Read every value below as a machine-learned estimate of what the stated method would give, not as a calculation or measurement. Some random noise has been added.

What does ML-r2SCAN+rVV10 give for the relaxed interfacial work of separation of ZrO2-ended BaZrO3(001) (cubic perovskite structure) covered first with 4.7 atoms of F per square nanometre and then with Cu(111) (remark: this method failed a lab check: a work of adhesion's change between two substrates)? about 0.8 J/m2.
As for the Cu(111)/HfSiO4(101) (zircon structure) interface after the addition of a sheet density of 1.4e15 B atoms per cm² (remark: this method failed a lab check: a work of adhesion's change between two substrates), the work of adhesion (energy per area to part the interface into relaxed surfaces, leaving the impurity where the energy is lower) with ML-r2SCAN+rVV10 comes out at 0.9 J/m2.
System: an interface holding 3.5e14 F atoms per square centimetre between Sn(100) and Ti-ended Mn5Si3-type Ti5Si3(0001) (remark: not checked against measurements); functional: ML-r2SCAN; impurity-modified work of separation: 1.3 J/m².
For CeO2(111) (fluorite structure) covered first with S impurities at 7.9e14 cm⁻² and then with Pt(111) (remark: this method failed a lab check: a work of adhesion's change between two substrates), we find the ML-r2SCAN+rVV10 work of adhesion (energy per area to part the interface into relaxed surfaces, leaving the impurity where the energy is lower) to be 0.5 J/m2.
ML-r2SCAN | Ta(110) in contact with TiO2-ended cubic perovskite-type SrTiO3(001) across an interface containing Cl at a coverage of 0.15 ML (remark: not checked against measurements) | relaxed interfacial work of separation | 0.8 J/m2
Q: What is the ML-r2SCAN relaxed separation work (lower of the values for leaving the impurity on the film or on the substrate) for Au(111) deposited over 1.9 B atoms per square nanometre on rock salt-type NbN(001) (remark: not checked against measurements)? A: 1.13 J/m².
Entry for Cr(110) in contact with Pd2Si(10-11) (Fe2P structure) across an interface containing 7.0e14 atoms/cm² of Cl (remark: not checked against measurements): ML-r2SCAN work of separation (relaxed separated slabs minus the joined interface, per unit area, with the impurity on its preferred side) = 0.01 J/m².
The ML-r2SCAN functional places the separation energy per unit area (after relaxation, impurity kept on the side that minimizes the energy) for Ir(111)/ZrO2(-111) (baddeleyite structure) with 0.43 ML of F between film and substrate (remark: not checked against measurements) at 1.5 J/m2.
System: Ta(110) in contact with Pd2Si(10-11) (Fe2P structure) across an interface containing 1.3e15 atoms/cm² of S (remark: this method has passed no lab check, and failed one on pairs that react); functional: ML-r2SCAN+rVV10; relaxed interfacial work of separation: 0.97 J/m2.
The ML-r2SCAN+rVV10 number for the work of separation (relaxed, with the impurity staying on whichever surface gives the lower energy) of a layer of Au(111) on a substrate of KCl(001) (rock salt structure) with F at a coverage of 2/3 ML sandwiched between them (remark: this method failed a lab check: a work of adhesion's change between two substrates) is 0.64 J/m².
We consider an interface holding 11.3 atoms/nm² of S between Co(0001) and SiO2(0001) (quartz structure) (remark: not checked against measurements), for which the ML-r2SCAN work of separation (relaxed, with the impurity staying on whichever surface gives the lower energy) is 0.1 J/m2.
The ML-r2SCAN+rVV10 prediction for the relaxed work of separation (cost per unit area of detaching the film, with the impurity on the more favourable face) of the interface between Cr(110) and Pb-ended tetragonal perovskite-type PbTiO3(100) containing 6.1 N atoms per square nanometre (remark: this method failed a lab check: a work of adhesion's change between two substrates) is 1.1 J/m2.
